Estimates for ideal, clean interfaces

When F-43m BeS(111)B on P-3m1 Ge2As2Te5(0001) is calculated with ML-r2SCAN+rVV10, the separation work is 0.4 J m⁻².